Crystal & Space group & System & Method & Result \\
\hline
iridium & #225 & dilute solid solution of aluminum & ML-r²SCAN & E_sol relative to the pure solute element -1.69 eV \\
BiMgO3 & #15 & at 300 kelvin & ML-r2SCAN+U & isotopically pure lattice thermal conductivity 3.4 W/(m·K) \\